Ba3PdI2 (Immm, no. 71)
functional: ML-r2SCAN+rVV10
plasma frequency: 1.43 eV

Ba4CaSn3O12 (Im-3m)
functional: ML-DFT-r2SCAN
plasma frequency: 1.32 eV

Mg2CoGe (P-62m)
functional: ML-DFT-r2SCAN
plasma frequency: 3.40 eV

Ca$_{3}$TaSn$_{2}$ (P$\bar{6}$2c)
functional: ML-DFT-r2SCAN
plasma frequency: 1.88 eV

Th$_{4}$SiAs$_{3}$ (P2/c)
functional: ML-r2SCAN+rVV10
plasma frequency: 3.95 eV

Ca3GdTe4 (Pmmm)
functional: ML-DFT-r2SCAN
plasma frequency: 2.52 eV

Ru$_{6}$ZnGa$_{5}$ (Cmmm)
functional: ML-DFT-r2SCAN
plasma frequency: 6.10 eV

TmMgNpCdS4 (R-3m)
functional: ML-DFT-r2SCAN
plasma frequency: 1.27 eV

La6AuS2N (P21/c)
functional: ML-r2SCAN+rVV10
plasma frequency: 1.77 eV

Hf$_{3}$GeMn$_{8}$ (R3m)
functional: ML-DFT-r2SCAN
plasma frequency: 1.47 eV

Cs$_{2}$MnPaS$_{4}$ (I$\bar{4}$m2)
functional: ML-DFT-r2SCAN
plasma frequency: 0.90 eV

VZn$_{2}$Mo$_{3}$Pd$_{10}$ (I4/mmm)
functional: ML-DFT-r2SCAN
plasma frequency: 3.67 eV

LaMn$_{6}$Sn$_{6}$ (P6/mmm)
functional: ML-DFT-r2SCAN
plasma frequency: 3.33 eV

ScTaNi2Al2 (C2/m, no. 12)
functional: ML-DFT-r2SCAN
plasma frequency: 3.21 eV

MgWNi$_{6}$ (P4/mmm)
functional: ML-DFT-r2SCAN
plasma frequency: 2.03 eV

NiGa$_{8}$Cu$_{5}$ (P2$_{1}$/m)
functional: ML-DFT-r2SCAN
plasma frequency: 5.96 eV